Estimated by a model fitted to DFT

Compound & System & Method & Pairing energy (isolated defects minus complex) for Pt$_\text{C}$ (q = -1) + Te$_\text{Si}$ (q = 0) ⇌ (Pt$_\text{C}$-Te$_\text{Si}$) (q = -1) [eV] \\
\hline
4H-silicon carbide & Te–Pt defect pair (Te$_\text{Si}$–Pt$_\text{C}$) & ML-estimated hybrid DFT (HSE06) & 1.94 \\